ML-r2SCAN+rVV10 gives the (111) facet of copper palladium telluride Cu2Pd3Te4 (Fd-3m, #227) a vacuum work function of 4.87 eV.

ML-r2SCAN and r2SCAN+rVV10 gives Al2Ga4Te3S12 (I4/m, #87) a high-frequency dielectric constant ε∞ of 7.10.

ML-r2SCAN+rVV10 predicts that the magnesium cadmium zinc oxide MgCdZn2O4 (I-4, #82) has an enthalpy of formation of -1.84 eV/atom.

ML-r2SCAN with HSE06 band edges predicts that fluorine on the oxygen site in SrZrO2(BrO3)F (Pbca, #61) (remark: further charges may be stable) has a trap level Et − Ev (+/0) of 2.56 eV.

ML-DFT-HSE06 predicts that the tantalum niobium antimonide TaNbSb (P4/nmm, #129) has a predicted Eg of 0.00 eV.

ML-DD-RSH-CAM gives a copper atom occupying a zinc lattice site in Zn2SnSiN4 (Pmn21, #31) (remark: further charges may be stable) a trap level Et − Ev (0/−) of 2.17 eV.

ML-r2SCAN+rVV10 predicts that melt-quenched amorphous Hf25Te8.3O66.7 (remark: a learned potential made the glass) has a density (d) of 8.15 g/cm3.

ML-r2SCAN with hybrid band edges gives the MoS2 monolayer–Dy0.8Si0.2O1.6 interface (remark: a learned potential made the glass; this method failed a lab check; 4f levels left out) an electron injection barrier of 3.40 eV.

ML-DFT-r2SCAN gives K4Zn2TeOF12 (P4/nmm) a conduction-band effective mass of 0.71 m_e.

ML-DFT-r2SCAN predicts that LaErTeO6 (Cm, #8) has an enthalpy of formation of -2.74 eV/atom.

ML-DFT-r2SCAN predicts that the (211) facet of pyrochlore cadmium pyrotantalate has an ionisation energy of 6.00 eV.

ML-DFT-r2SCAN gives K4Cd8Sn4As3P9 (C2, #5) an enthalpy of formation of -0.31 eV/atom.